Estimates from a network trained on simulations for materials that may not exist (not simulated directly).

We ran ML-r²SCAN+rVV10 with HSE06 band edges on a MoSi2-type OsAl2 (001)/orthorhombic Al2TiO5 (010) junction and found that its valence offset (film less substrate) is 3.5 eV.